Machine-learning estimates (not calculations).

Ca3 Se1 Te2 (space group #1) was studied in ML-DFT (r2SCAN), where its estimated bandgap equals 2.29 eV.

O6 Th2 Zr1 (space group #15) was studied in ML-DFT (r2SCAN), where its estimated bandgap equals 4.61 eV.